Properties predicted by machine learning.

According to ML-r²SCAN, the (100) surface of orthorhombic ZnGeTe (space group Pbca) (from the bulk band edges) has an E_vac − E_CBM of 4.06 eV.
At the ML-HSE level, the (101) surface of BaPrAsO3 (space group Cmcm) (from the bulk band edges) (remark: 4f levels left out) shows an E_vac − E_CBM of 1.48 eV.